Formula & Symmetry & Method & Estimated least direct gap [eV] \\
\hline
KSbS$_{2}$ & No. 84 & ML-HSE06 hybrid DFT & 2.5 \\
LuMoN3 & C2/c & ML-HSE06 hybrid DFT & 3.0 \\
RhB$_{3}$O$_{6}$ & No. 14 & ML-HSE06 hybrid DFT & 3.5 \\
NiV$_{3}$O(AsO$_{4}$)$_{3}$ & No. 4 & ML-r2SCAN+U & 1.2 \\